Machine-learning estimates, not calculations

A complex of boron in place of one tungsten atom and a vacancy on the selenium site in 2H-WSe2 (P63/mmc) was studied in surrogate HSE06, where its pair binding energy for a Fermi level at the valence band's top equals 1.14 eV.

Within ML-predicted HSE06, interstitial Ta in charge state +2 in SiC (F-43m) (3C) is found to have a migration barrier of 1.82 eV.

Ga on Hf's site next to interstitial Cr in HfZrO4 (Pc) (an ordered alloy) was studied in ML-HSE06, where its neutral binding energy equals 3.79 eV.

Vacancy-mediated Ge_Nb (V_Nb partner) in bcc Nb was studied in estimated r2SCAN, where its migration barrier equals 1.01 eV.

Within ML-HSE06, an In atom occupying an Al site next to a Sr atom occupying an Al site in θ-Al2O3 is found to have a binding energy with the Fermi level at mid-gap of -0.01 eV.

Within estimated HSE06, a nearest-neighbor pair of Ti in place of one Mg atom and Al at a Mg site in rock-salt MgO is found to have a complex binding energy for total charge +3 of -0.72 eV.

A nearest-neighbor pair of interstitial Be and a S atom occupying a F site in alpha-CaF2 was studied in ML-HSE06, where its binding energy evaluated at mid-gap equals 2.61 eV.

F on P's site next to Zn on In's site in zinc-blende InP was studied in ML-HSE06 (remark: shallow levels aren't counted), where its E(+1/-1) − E_VBM equals 1.33 eV.

A complex of indium at a germanium site and a S_Si substitution in zinc-blende SiGe (an ordered alloy) was studied in ML-HSE06 (remark: shallow levels aren't counted), where its +1/0 level, VBM-referenced equals 0.8 eV.

A substitutional S impurity at the O site next to a vanadium interstitial in polar orthorhombic hafnium oxide (Pca21) was studied in ML-predicted HSE06 (remark: shallow levels aren't counted), where its ε(5+/3+) − Ev equals 1.49 eV.

Re on Zr's site next to Sr on Si's site in zircon, ZrSiO4 was studied in ML-estimated HSE06, where its binding energy at E_F = mid-gap equals 1.52 eV.

Within ML-HSE06, Ga replacing a Mo atom paired with a N atom occupying a S site in molybdenite (MoS2) (P63/mmc) (remark: shallow levels aren't counted) is found to have a ε(-2/-3) − E_V of 1.09 eV.